WRu7 (space group P-6m2), Ru and W on each other's sites, charge: 0 by ML-r2SCAN -> formation energy of a close antisite pair -0.20 eV